Estimates for ideal, clean interfaces

Compound; Functional; Remark; Work of separation [J/m²]
cubic Si (111) on tetragonal BaCu2O2 (100); estimated r2SCAN+rVV10; -; 1.45
orthorhombic PtSi (011) on tetragonal LaOF (101); estimated r2SCAN+rVV10; this method failed a lab check: work of separation; 1.21
cubic Ta (110) on orthorhombic TiB (210); estimated r2SCAN+rVV10; -; 4.68
R-3m LiPb(01-12) on Pm-3m Pd3Sn(111); estimated r2SCAN+rVV10; -; 1.73
hexagonal Zr (0001) on tetragonal Zr3Te (100); estimated r2SCAN+rVV10; -; 2.89
Pnma PtGe(001) on Pm-3n Nb3Au(100); estimated r2SCAN+rVV10; -; 3.64
hexagonal Cr2AlC (0001) on cubic LiBr (110); estimated r2SCAN+rVV10; this method failed a lab check: work of separation; 0.82
tetragonal NbP (001) on cubic Al (111); estimated r2SCAN+rVV10; -; 3.75
monoclinic ScNbO4 (110) on tetragonal ZrO2 (001); estimated r2SCAN+rVV10; -; 1.82
cubic ScPt (110) on orthorhombic GdScO3 (001); estimated r2SCAN+rVV10; this method failed a lab check: work of separation; 2.34
hexagonal Ti5Si3 (0001) on trigonal Ge2Sb2Te5 (0001); estimated r2SCAN+rVV10; this method failed a lab check: work of separation; 2.14
monoclinic Pt6Si5 (001) on orthorhombic Cd2GeAs4 (100); estimated r2SCAN+rVV10; this method failed a lab check: work of separation; 1.74